Machine-learning estimates for real and hypothetical materials

La3CS2 [I4/mmm, no. 139] / ML-r2SCAN+rVV10 / estimated band gap: 0.00 eV
V4CuNi3Se16 [C2/c] / ML-DFT-PBEsol / estimated band gap: 0.00 eV
Pt12AuIn3 [P4/mmm, no. 123], (111) facet / ML-DFT-r2SCAN / work function: 4.93 eV
MnLu on an amorphous Al2O3 substrate / ML-DFT-r2SCAN (remark: a learned potential made the glass; this method failed a lab check) / effective work function: 3.39 eV
melt-quenched amorphous 48.1HfO2-26.2ZrO2-9.3Al2O3-16.4MgO (mol%) / ML-DFT-r2SCAN (remark: a learned potential made the glass) / static dielectric constant: 17.8
single-layer MoTe2 supported on Tl(0001) / ML-r2SCAN+rVV10 with HSE06 band edges (remark: this method failed a lab check) / electron barrier: 0.35 eV
Sc4GeSb3Se5 [R-3m, no. 166] / ML-r2SCAN+rVV10 / plasma frequency: 3.27 eV
amorphous Si35In16Te30Se19 / ML-DFT-r2SCAN (remark: a learned potential made the glass) / static dielectric constant: 14.7
FrPN2 [C2/c] / ML-DFT-r2SCAN / formation energy: -0.63 eV per atom
Ni3Ru on amorphous ZrO2 / ML-DFT-r2SCAN (remark: a learned potential made the glass; this method failed a lab check) / effective work function: 4.41 eV
Pd4Ag3Cl [Cmmm, no. 65] / ML-DFT-r2SCAN / estimated band gap: 0.00 eV
Tc2Rh3Pt [Cmcm, no. 63] / ML-DFT-r2SCAN / formation energy: -0.14 eV per atom
InSeBr3 [C2/c, no. 15] / ML-r2SCAN+U+rVV10 / mean electron effective mass: 1.35 electron masses
Al2SiO5 [P-1], Ti on Al's site / ML-DFT-HSE06 (remark: further charges may be stable) / transition level above valence band (0/-1): 6.10 eV
amorphous Co69Ga26Ta5 / ML-DFT-r2SCAN (remark: a learned potential made the glass; the modulus is about 15% above a fully relaxed glass's) / Young's modulus: 141 GPa
Au(001)/Ta2O5(111) / ML-r2SCAN+rVV10 with HSE06 band edges / electron barrier: 1.50 eV
Sr35Ca8La5Ag16 [Immm] / ML-DFT-r2SCAN / plasma frequency: 1.35 eV
Rb2CoF6 [Fm-3m] / ML-r2SCAN+U (remark: without LO-TO splitting) / highest zone-center phonon frequency: 622 cm⁻¹
Bi24NbSb7Te48 [P1, no. 1], Pr incorporated on the Bi sublattice (PrBi), at the defect's most favorable μ limit / ML-r2SCAN+rVV10 with HSE06 band edges (remark: further charges may be stable) / formation energy with Fermi level in mid gap: 0.30 eV
Zn0.875Cd0.125Se/In0.125Al0.1875Ga0.6875As on InP(001) / ML-HSE06+SOC (remark: this method failed a lab check) / hole barrier from the first layer into the second: -0.79 eV
Pmmn Cu3Al(100) on Pm-3m LaAlO3(110), fit 2 / ML-r2SCAN+rVV10 with HSE06 band edges (remark: this method failed a lab check) / electron barrier: 0.94 eV
TlCrO2 [Fd-3m, no. 227] / ML-DFT-HSE06 / electronic permittivity: 7.76
SrBi2Ga2O7 [C2, no. 5], at T = 300 K / ML-DFT-r2SCAN / isotopically pure lattice thermal conductivity: 1.50 W/(m K)
CsMg3SiBi [P4/nmm, no. 129], temperature: 300 / ML-DFT-r2SCAN / mean lattice thermal conductivity with one isotope of each element at 300 K by the Boltzmann equation in r2SCAN: 2.61 W/(m K)